Within ML-HSE06, the (011) facet of ZnHg2S3 (Imm2) (from the bulk band edges) is found to have an ionization potential of 6.26 eV.
ScY2As2 (P4/mbm) was studied in ML-r²SCAN, where its shear modulus equals 56 GPa.
The neutral Zn vacancy in ZnCrZr2 (P4/mmm) (Zn-rich) was studied in ML-PBEsol, where its formation energy equals 1.96 eV.
The (101) facet of AuCeSb2 (P4/nmm) was studied in ML-r2SCAN+rVV10, where its work function Φ equals 4.42 eV.